A fitted model's guesses for real and hypothetical materials (not calculations):

Formula; Symmetry; Method; R(450 nm) [%]
HgGa₂Sb₂; R3̄m; ML-r²SCAN+rVV10; 56.1
LiMgTiGaAu; R3m; ML-DFT (r2SCAN); 48.9
ZrTaV4; F-43m; ML-DFT (r2SCAN); 63.2
MgPdBi; P6₃mc; ML-DFT (r2SCAN); 49.9
Mn₂Co₄Si; R3̄m; ML-DFT (r2SCAN); 52.4
Y₂CuGa₂; P4/mbm; ML-DFT (r2SCAN); 46.6
Hf4Mo3Cr; P4/mmm; ML-DFT (r2SCAN); 44.9
Ag₂Au₅Ga₂; P1̄; ML-DFT (r2SCAN); 66.3
Mg5Al3; P4/mmm; ML-DFT (r2SCAN); 88.8
Rh₆IrSi; C2/m; ML-DFT (r2SCAN); 71.4
AgAuGa₂Se₄; I4̄2m; ML-DFT (r2SCAN); 26.1
ZrPdCuSi₂; I4̄m2; ML-DFT (r2SCAN); 47.8
Sc₂Au₅Al; P4/mmm; ML-DFT (r2SCAN); 45.3
LaPd₄CuSb₂; R3̄m; ML-DFT (r2SCAN); 42.8
Sr₂PdZn₄Pt₃; P4̄m2; ML-DFT (r2SCAN); 51.5
Sr₂Pt₄SnBi₃; P4̄m2; ML-r²SCAN+rVV10; 39.0
Mo₄Co₃Ru; Pmmm; ML-DFT (r2SCAN); 62.6
Ag₄Te₂S; C2/m; ML-DFT (r2SCAN); 36.2
YNiMg₃; Pm3̄m; ML-DFT (r2SCAN); 53.2
Y₃Cu₈Zn; R3m; ML-DFT (r2SCAN); 52.7
Sr₂Ni₃AgTe₄; P4̄m2; ML-DFT (r2SCAN); 27.9
ZrTi₃Nb₂CoNiAs; Amm2; ML-DFT (r2SCAN); 54.0
Gd₂V₇Cd₇Fe₁₇N₁₇; R3̄m; ML-DFT (r2SCAN); 46.7
MgPt₂Ga; I4/mmm; ML-DFT (r2SCAN); 49.1